Estimated by a model fitted to DFT

Compound; Space group; System; Theory; Remark; Result
Ge (germanium); -; substitutional indium dopant neighboring an interstitial vanadium atom; ML-HSE06 hybrid DFT; shallow levels aren't counted; transition level above valence band (+1/0) 0.55 eV
polar orthorhombic HfO2; -; complex of a W_Hf substitution and a V_Hf vacancy; ML-predicted HSE06; shallow levels aren't counted; energy of the -4/-5 transition above the valence band top 5.43 eV
h-BN; P63/mmc; Ta on B's site next to Ti on B's site; ML-HSE06; shallow levels aren't counted; E(+3/+2) − E_VBM 0.97 eV
wurtzite AlN; -; Fe on the Al sublattice immediately neighbouring the Hf-on-Al substitution; ML-predicted HSE06; shallow levels aren't counted; 0/-1 ionization level above the VBM 5.11 eV